Properties predicted by machine learning for possibly hypothetical materials (not calculations).

- BaSr2Y6In4Pd (P4/mmm): ML-DFT-r2SCAN interband ε2 (2 eV) 15.9
- Hf4Ti4Nb4C9N3 (Imm2): ML-DFT-r2SCAN interband ε2 (2 eV) 11.6
- Sr2SRhGa4 (Amm2): ML-DFT-r2SCAN interband ε2 (2 eV) 10.0
- Hf2Ca (Cmmm): ML-DFT-r2SCAN interband ε2 (2 eV) 18.5
- GdRhCd (P-62m): ML-DFT-r2SCAN interband ε2 (2 eV) 18.6
- Y2Zn2Se (R-3m): ML-r²SCAN+rVV10 interband ε2 (2 eV) 7.1
- Sb9Pd5Ru2Au3 (C2/m): ML-r²SCAN+rVV10 interband ε2 (2 eV) 21.7
- V2PdPtRh (P4/mbm): ML-DFT-r2SCAN interband ε2 (2 eV) 35.2
- Sc6RhPd5 (Immm): ML-DFT-r2SCAN interband ε2 (2 eV) 5.72
- Ce3Zr3ZnAl2 (Pmc21): ML-DFT-r2SCAN interband ε2 (2 eV) 22.3
- La2RhSi (P2_1/m): ML-DFT-r2SCAN interband ε2 (2 eV) 16.9
- La5CaGe2 (Pbam): ML-DFT-r2SCAN interband ε2 (2 eV) 19.8
- Sr6MgSn (P4/mmm): ML-DFT-r2SCAN interband ε2 (2 eV) 8.6
- Ta6Co3Se10S5 (P-3m1): ML-r²SCAN+rVV10 interband ε2 (2 eV) 7.6
- Co2PtGa (P21/c): ML-DFT-r2SCAN interband ε2 (2 eV) 20.6
- Sn2PdNi (Cmmm): ML-DFT-r2SCAN interband ε2 (2 eV) 16.4